Estimates, from a fitted model

# ML-estimated band gap [electronvolts]; ML-estimated incompressibility [GPa]; ML-estimated volume per atom [Å³]; ML-estimated fusion temperature [K]
Li4Ga2FeO6 3.27, 94, 10.41, 1500
K2AgBiBr1.12I4.88 1.99, 18.3, 39.4, 750
FeVSe 0.21, 92, 14.57, 1600
BiSe24Br3 1.67, 15.4, 29.1, 530
PtAg2In6Na6Se14 1.73, 33.3, 25.4, 970
AuSeIO3 2.33, 28.4, 18.80, 640
HgCs2Se2H4S2 2.48, 13.8, 24.4, 610
BeGeSb2 0.70, 61, 24.8, 1000
Na3Nb2PTe11 0.82, 20.6, 31.1, 860
FeZn2Tm3S8 1.61, 71, 21.1, 1500
CsZrAsO5 4.77, 66, 17.03, 1700
Mg0.44Cd0.56Te 2.32, 39.0, 33.1, 1200
Ba3Dy1.5Fe0.5P4S16 2.49, 34.0, 24.8, 1300
NaAl3As2S10 2.65, 22.4, 23.5, 880
Lu0.3Y0.7FeO3 1.93, 179, 11.41, 1900
Pb0.1Sr0.9Se 2.82, 46.8, 30.0, 1900
ScZn2AgTe4 1.38, 40.0, 29.2, 1200
FeSnBO4 2.28, 92, 11.68, 1300
In0.97Ga0.03Ag1.75Sb5.75Se11 0.96, 34.4, 26.3, 820
Br0.04N0.96 6.08, 4.68, 18.18, 120
SnAgLaS4 1.94, 56, 23.2, 1200
ScLiSe2 2.17, 47.6, 20.8, 1600
Na3Zn(AuO2)5 2.00, 78, 13.34, 1100
Cd12Si17B8O58 5.35, 125, 10.94, 1600